Note: every value here is a machine-learned estimate of the named method's result; none was calculated or measured. Some random noise has been added.

Next is an extra Cu atom between lattice sites at the boundary between Si (111) and a film of Rh2Si (remark: an idealized interface), where surrogate DFT-r2SCAN puts the minimum segregation energy (interface minus semiconductor interior, at the most favourable site) at about -2.3 eV.
Going by surrogate DFT-HSE06, the Eb (neutral pair from neutral constituents, energy released on pairing) for a vacant O site complexed with interstitial Ti (Va_{O}–Tiᵢ) in ferroelectric orthorhombic HfO₂ should be 0.9 eV.
For the W (110)/HfC (001) (rock salt type) boundary decorated with 1 ML of S (remark: not checked against measurements), the relaxed adhesion energy (work per area to split the interface, minimized over which surface keeps the impurity) expected from surrogate DFT-r2SCAN is 0.97 J/m^2.
For Fe at an interstitial site at an interface site in the Bi/Ge (111) stack (remark: an idealized interface), surrogate DFT-r2SCAN gives the bulk-to-interface transfer energy (dopant energy at the best interface site minus that in the semiconductor) as -1.3 eV.
The surrogate DFT-r2SCAN functional places the work of adhesion (energy per area to part the interface into relaxed surfaces, leaving the impurity where the energy is lower) for the Os (0001)/Ga2O3 (100) (β-gallia structure) interface after the addition of B at a dose of 1.4e15 cm^-2 (remark: not checked against measurements) at about 0.74 J/m^2.
Going by surrogate DFT-HSE06, the binding energy (> 0 is attractive) for neutral defects for the complex formed by a Na dopant on a Ge site and the Au interstitial in zinc-blende SiGe (atomically ordered alloy) should be about 3.51 eV.
We consider a pair made of a substitutional P dopant and the Mo interstitial in Si, for which the surrogate DFT-HSE06 binding energy (positive if they attract) (between neutral defects) is 0.58 eV.
For silicon-site chromium next to germanium-site vanadium in zinc-blende Si₀.₅Ge₀.₅ (F4̄3m, cubic, an ordered alloy), surrogate DFT-HSE06 gives the binding energy Eb for neutral defects (energy released on pairing) as 2.8 eV.
For bismuth incorporated on the silicon sublattice complexed with iron incorporated on the silicon sublattice (Bi_Si–Fe_Si) in zircon-type hafnium orthosilicate, we find the surrogate DFT-HSE06 E_bind (neutral defects, positive = bound) to be about 5.2 eV.
Property: trapping energy (energy released when the neutral cluster binds one more neutral interstitial); system: the N interstitial bound to the Be3V cluster in diamond-cubic Ge; surrogate DFT-HSE06 value: 4.89 eV.
Note on the S3AsV complex in diamond cubic Si (Fd-3m): overall cluster binding energy (all species neutral, positive when more stable than the fully separated parts) with surrogate DFT-HSE06 is 10.28 eV.
The entry for the scandium interstitial paired with the vanadium interstitial in rhombohedral perovskite lanthanum aluminate records the surrogate DFT-HSE06 binding energy for neutral pair from neutral constituents (energy released on pairing) as 1.6 eV.
The surrogate DFT-HSE06 value of the E_bind (neutral pair from neutral constituents, positive = bound) for a defect pair of an Ag substitutional on Si and Ru at an interstitial site in zinc blende SiGe (an ordered alloy) is 1.81 eV.
For a vacancy with one Mg and three Te on neighbouring lattice sites in silicon, we find the surrogate DFT-HSE06 total neutral-cluster binding energy to be about 10.4 eV.
For reference, the surrogate DFT-HSE06 binding energy (positive if they attract) (between neutral defects) for the Ag(Ge)–H(Ge) center in zinc-blende Si₀.₅Ge₀.₅ (an ordered alloy) is 1.42 eV.
